# ML estimates for possibly hypothetical materials (not first-principles results)

With ML-r2SCAN, we obtain for orthorhombic CaAl2O4 (space group Pnma, orthorhombic) a vibrational free energy (200 K) of 78.0 meV/atom.
With ML-r²SCAN+rVV10, we obtain for Rb2TcI6 (space group Fm-3m) an electron density of states mass of 1.95 m_e.
Calculations on monoclinic Fr2EuF5 (space group C2/m, monoclinic) with ML-r²SCAN shifted to the HSE06 gap yield a predicted onset above band gap of 0.426 eV.
Calculations on trigonal Nd3Ga5HfO14 (space group P321, trigonal) with ML-r2SCAN yield a mean sound speed of 3.06 km/s.